Predictions of a model fitted to DFT for materials that may not exist (not simulated directly)

When the (110) surface of Mg2SnGeP4 (space group I-4) is calculated with an ML model of the study of adsorption in HSE06 (starting from r²SCAN's structures), the HSE06 ΔE<sub>ads</sub>(S) is -0.65 eV. We ran ML-RPBE on the (010) facet of monoclinic Cu<sub>2</sub>AlMg<sub>2</sub>Ce (space group P2<sub>1</sub>/m, no. 11) and found that its H adsorption energy (RPBE) is -0.62 eV.